Crystal; Space group; Theory; Result
KCuHfSSe₂; No. 11; ML-r2SCAN+rVV10; estimated band gap with spin-orbit coupling 0.42 eV
Ba₂MgIr₂Al; No. 72; ML-r2SCAN; sunlight absorbed by an opaque piece 44.9 %